## Pd2Si on InGaP2(001)
ML-r2SCAN meta-GGA results
interfacial energy: 0.91 J/m^2

## CaGe on top of BeTe(001)
ML-r2SCAN meta-GGA results
interfacial energy: -0.71 J/m^2

## Y on top of ZnS(001)
ML-r2SCAN meta-GGA results
interfacial energy: -4.04 J/m^2

## RhTe on top of SiGe(100)
ML-r2SCAN meta-GGA results
interfacial energy: -0.03 J/m^2

## α-FeSi$_2$ on top of CdTe(110)
ML-r2SCAN meta-GGA results
interfacial energy: 1.82 J/m^2

## Ti3SiC2 on In2AsP(110)
ML-r2SCAN meta-GGA results
interfacial energy: -0.80 J/m^2

## PtSn$_2$ on top of SiGe(100)
ML-r2SCAN meta-GGA results
interfacial energy: 0.67 J/m^2

## ErZn$_{12}$ on top of β-Ga$_2$O$_3$(001)
ML-r2SCAN meta-GGA results
interfacial energy: -0.15 J/m^2

## Pd on 3C-SiC(001)
ML-r2SCAN meta-GGA results
interfacial energy: -0.37 J/m^2

## TiRu on Ge(110)
ML-r2SCAN meta-GGA results
interfacial energy: 1.03 J/m^2

## V$_2$B$_3$ on top of AlGaN$_2$(000-1)
ML-r2SCAN meta-GGA results
interfacial energy: 2.06 J/m^2

## Ti$_3$Rh$_5$ on top of AlN(0001)
ML-r2SCAN meta-GGA results
interfacial energy: 2.34 J/m^2

## ZrRu on AlN(0001)
ML-r2SCAN meta-GGA results
interfacial energy: 2.39 J/m^2

## ZrCr2 on CdS(0001)
ML-r2SCAN meta-GGA results
interfacial energy: -0.79 J/m^2

## TaPt$_3$ on top of β-Ga$_2$O$_3$(001)
ML-r2SCAN meta-GGA results
interfacial energy: 1.58 J/m^2

## CoSi on top of AlP(001)
ML-r2SCAN meta-GGA results
interfacial energy: 1.87 J/m^2

## Ta$_3$Sn on top of diamond(111)
ML-r2SCAN meta-GGA results
interfacial energy: 3.11 J/m^2

## RhPb on top of Ge(110)
ML-r2SCAN meta-GGA results
interfacial energy: 0.15 J/m^2

## PdH on top of InP(100)
ML-r2SCAN meta-GGA results
interfacial energy: -0.10 J/m^2

## RuGa on top of InAs(110)
ML-r2SCAN meta-GGA results
interfacial energy: 0.82 J/m^2

## Nb$_6$C$_5$ on top of GaN(0001)
ML-r2SCAN meta-GGA results
interfacial energy: 0.09 J/m^2

## Co$_2$Si on top of ZnO(10-10)
ML-r2SCAN meta-GGA results
interfacial energy: 1.74 J/m^2

## Sc$_5$Si$_3$ on top of AlGaSb$_2$(001)
ML-r2SCAN meta-GGA results
interfacial energy: 0.15 J/m^2

## HfPd$_3$ on top of ZnO(000-1)
ML-r2SCAN meta-GGA results
interfacial energy: 0.00 J/m^2